Estimates, from a fitted model

compound | ML-estimated E_g [eV]
KAu₀.₈₅Sb₀.₁₅F₆ = 3.0
Nd10S14O = 2.7
Ca2PS4 = 3.4
C₀.₉₆N₀.₀₄ = 2.1
Tl2SnTe3 = 0.34
tetragonal Mn₃Sb₂O₈ (space group I4₁/a, No. 88) = 2.4
Ag4PbS3 = 1.1
Cs₃Bi₀.₄₁In₁.₅₉Br₉ = 2.8
Sn₀.₀₈S₄Sb₀.₉₂Cu₃ = 0.9
CuTe₀.₄Ir₁.₆S₄ = 0.56
YAlGe₂O₇ = 5.8
EuHgGeS3.98Se0.02 = 2.3
RbAlSb₂O₇ = 4.0
Sb₂Se₀.₅₇S₂.₄₃ = 1.5
CsEr(SnSe₃)₂ = 1.7
GeS₀.₁₇Se₀.₈₃ = 1.2